Output of a DFT surrogate for known or invented materials (not calculations)

monolayer GaS on Ir(111) by ML-r2SCAN+rVV10 -> work of separation without relaxation 0.90 J/m2
AlSe(HNSe3)13(ClF2)16(NSe3)2(SeH)·H2Se in Cm by ML-r2SCAN+D4 -> formation enthalpy -0.71 eV/atom
Mg1 P4 Si1 Tl2 in #121 by ML-r2SCAN meta-GGA -> κ_L (avg., isotopically pure, 300 K, r2SCAN-BTE) 8.5 W/m·K
Ta in #229, dilute Ag solute by ML-r2SCAN meta-GGA -> solution energy relative to the elemental solute 1.00 eV
Y2GaSbS7 in P2/m by ML-r2SCAN meta-GGA -> static ε_r 15.6
Ca3SbO in Pm-3m by ML-HSE06 hybrid DFT -> predicted energy gap 0.00 eV
BaTiO3/PbTi0.5Ge0.5O3 interface (substrate: SrHf0.75Ti0.25O3(001)) by an ML model of a dielectric-dependent hybrid + SOC (remark: this method failed a lab check) -> E_v(first layer) - E_v(second layer) -0.70 eV
Ga1 Hf4 In3 Zn16 in #81 by ML-r2SCAN meta-GGA -> unscreened plasma frequency 3.51 eV
CrAsTe in P213, (100) surface, from the bulk band edges by ML-HSE06 hybrid DFT -> E_vac − E_VBM 5.19 eV
C7H7PO5Se in #2 by ML-r2SCAN+rVV10 -> hole effective mass 5.9 m_0
As2 Ge3 P1 in #12, temperature: 300 K by ML-r2SCAN meta-GGA -> phonon thermal conductivity of the isotopically pure crystal 18.1 W/m·K
Mo31 O48 P1 in #146 by ML-r2SCAN+U -> predicted energy gap 2.33 eV
RhTe(10-10) (P63/mmc) on Ba2SnO4(001) (I4/mmm) by ML-r2SCAN+rVV10 with HSE06 band edges (remark: this method failed a lab check) -> n-SBH 3.02 eV
RuRh in Pmma, (001) surface by ML-r2SCAN meta-GGA -> E_vac − E_F 4.97 eV
Na14Cd2O9 in P-3, Tm on Cd's site by ML-r2SCAN with HSE06 band edges (remark: further charges may be stable; 4f levels left out) -> (+1/0) defect level above the top of the valence band 2.83 eV
C18H14N2O5 in #36 by ML-r2SCAN+rVV10 -> shear modulus 5.5 GPa
Rb10Ba3Sr2O10 in P63/mmc by ML-r2SCAN+rVV10 -> conduction-band effective mass 0.50 m_0
Cu2 Ge1 S2 Se2 Zn1 in #31, (120) face by ML-r2SCAN meta-GGA -> surface energy σ 0.38 J/m2
Cd2 La3 O14 Sb3 in #166 by ML-r2SCAN meta-GGA -> hole effective mass 2.96 m_0
Ba1 Ge2 O6 Y2 in #148 by ML-HSE06 hybrid DFT -> formation enthalpy -2.61 eV/atom
CsLaSe3 in P-1 by ML-r2SCAN+rVV10 -> conduction-band effective mass 0.72 m_0
Ag1 Sc2 Te4 in #12 by ML-r2SCAN+rVV10 -> bulk elastic modulus 44.9 GPa
amorphous Ge51Sb17Sn3Te29 by ML-r2SCAN+rVV10 (remark: a learned potential made the glass) -> formation energy per atom 0.10 eV/atom
ScCe2PN2S in R3m by ML-r2SCAN meta-GGA -> bulk elastic modulus 114 GPa